Machine-learning estimates, not calculations

polar orthorhombic HfO2 in Pca2_1, no. 29, Cu_i–H_i; ML-estimated HSE; pairing energy for neutral pair from neutral constituents (positive = bound): 3.14 eV